Estimates for ideal, clean interfaces

formula; method; remark; work of separation [J m-2]
tetragonal CoPt(100) grown on tetragonal CaMoO₄(001); estimated r²SCAN+rVV10; this method failed a lab check: work of separation; 1.38
cubic Laves phase NdMg₂(110) grown on cubic TiNiSn(110); estimated r²SCAN+rVV10; this method failed a lab check: work of separation; 2.69